Compound	Theory	Remark	Electron barrier [eV]
cubic Ta(100) contact on orthorhombic Sr2Ta2O7(010)	ML-r2SCAN+rVV10 with HSE06 band edges	this method failed a lab check	-0.04